BeZrF6 (Fm-3m) by ML-r²SCAN -> non-SOC r2SCAN band gap 7.30 eV
Bi2TiO5 (Cmcm, #63) by ML-r²SCAN -> non-SOC r2SCAN band gap 2.16 eV
Y2BeAl2O7 (P-421m) by ML-r²SCAN -> non-SOC r2SCAN band gap 5.24 eV
GaAsS3 (C2/m) by ML-r²SCAN -> non-SOC r2SCAN band gap 1.24 eV
YAuO3 (R-3c, #167) by ML-r²SCAN -> non-SOC r2SCAN band gap 1.72 eV
Ca3HoSb3 (P2_13, #198) by ML-r²SCAN (remark: 4f levels left out) -> non-SOC r2SCAN band gap 0.95 eV
AgAlIBr3 (P1, #1) by ML-r²SCAN -> non-SOC r2SCAN band gap 3.67 eV
C14H16CdF2O6S (C2/c, #15) by ML-r²SCAN -> non-SOC r2SCAN band gap 4.12 eV
P4O12Si (Pm, #6) by ML-r²SCAN -> non-SOC r2SCAN band gap 6.32 eV
Ca4TlCu3Bi6Se15 (P2_1, #4) by ML-r²SCAN -> non-SOC r2SCAN band gap 0.71 eV
Ba2NdAlO5 (P21) by ML-r²SCAN (remark: 4f levels left out) -> non-SOC r2SCAN band gap 4.34 eV
K3YTa2O8 (P-3m1, #164) by ML-r²SCAN -> non-SOC r2SCAN band gap 5.06 eV